Tb6RhI10 (space group P-1) was studied in ML-r2SCAN+rVV10, where its longitudinal elastic wave velocity (v_l) equals 2.49 km s⁻¹.
YZr3 (space group Pm-3m) was studied in ML-r2SCAN, where its longitudinal elastic wave velocity (v_l) equals 4.43 km s⁻¹.
Within ML-r2SCAN, Ru2NbO6 (space group P-421m) is found to have a longitudinal elastic wave velocity (v_l) of 7.62 km s⁻¹.
Within ML-r2SCAN+U, MgCu3Cr2Sb2O12 (space group Pn-3) is found to have a longitudinal elastic wave velocity (v_l) of 7.56 km s⁻¹.
Pt2Rh3Au (space group I4/mmm) was studied in ML-r2SCAN, where its longitudinal elastic wave velocity (v_l) equals 4.59 km s⁻¹.
CaPdSnSi2 (space group P-3m1) was studied in ML-r2SCAN, where its longitudinal elastic wave velocity (v_l) equals 4.82 km s⁻¹.
Na3GdCl6 (space group P21/c) was studied in ML-r2SCAN+rVV10, where its longitudinal elastic wave velocity (v_l) equals 3.68 km s⁻¹.
Within ML-r2SCAN, Lu7Pt3 (space group P63mc) is found to have a longitudinal elastic wave velocity (v_l) of 2.95 km s⁻¹.
FeCo2Ni4As4 (space group P-6m2) was studied in ML-r2SCAN, where its longitudinal elastic wave velocity (v_l) equals 5.20 km s⁻¹.
Within ML-r2SCAN, Sr2RhCuGe4 (space group Amm2) is found to have a longitudinal elastic wave velocity (v_l) of 4.28 km s⁻¹.
LuAl5O8(OH)2 (space group C2) was studied in ML-r2SCAN, where its longitudinal elastic wave velocity (v_l) equals 8.23 km s⁻¹.
Within ML-r2SCAN+U, ZrGeLa2O7 (space group Cm) is found to have a longitudinal elastic wave velocity (v_l) of 5.95 km s⁻¹.
Within ML-r2SCAN+rVV10, BaB2O4 (space group Cccm) is found to have a longitudinal elastic wave velocity (v_l) of 5.69 km s⁻¹.
Within ML-r2SCAN, La8Zn7Hg8Ir (space group Cm) is found to have a longitudinal elastic wave velocity (v_l) of 3.04 km s⁻¹.
CaLa2In3Pd10 (space group P4/mmm) was studied in ML-r2SCAN, where its longitudinal elastic wave velocity (v_l) equals 4.11 km s⁻¹.
La9Zn9Ga11Ag (space group R-3) was studied in ML-r2SCAN, where its longitudinal elastic wave velocity (v_l) equals 4.12 km s⁻¹.
Within ML-r2SCAN+U, BiNiGa3O7 (space group Aem2) is found to have a longitudinal elastic wave velocity (v_l) of 5.28 km s⁻¹.
Y3Sc2P4C6 (space group C2/c) was studied in ML-r2SCAN, where its longitudinal elastic wave velocity (v_l) equals 7.28 km s⁻¹.
Y5Mg8Sc5ZnCo (space group P63mc) was studied in ML-r2SCAN, where its longitudinal elastic wave velocity (v_l) equals 4.99 km s⁻¹.
Within ML-r2SCAN, BiBIr2O6 (space group P21/m) is found to have a longitudinal elastic wave velocity (v_l) of 5.05 km s⁻¹.
La6Al10Se3S21 (space group P3) was studied in ML-r2SCAN, where its longitudinal elastic wave velocity (v_l) equals 4.97 km s⁻¹.
YRh2GaGe (space group I4mm) was studied in ML-r2SCAN, where its longitudinal elastic wave velocity (v_l) equals 5.27 km s⁻¹.
Ba2SrCr2O6 (space group I4/mmm) was studied in ML-r2SCAN+U, where its longitudinal elastic wave velocity (v_l) equals 5.73 km s⁻¹.
YKGeS4 (space group P21) was studied in ML-r2SCAN+rVV10, where its longitudinal elastic wave velocity (v_l) equals 4.05 km s⁻¹.